ML-r²SCAN+rVV10 with HSE06 band edges predicts that the SrN<sub>2</sub>O<sub>6</sub>(110) [Pa-3]/ZrO<sub>2</sub>(110) [Fm-3m] heterojunction has a valence offset (film less substrate) of -1.74 eV.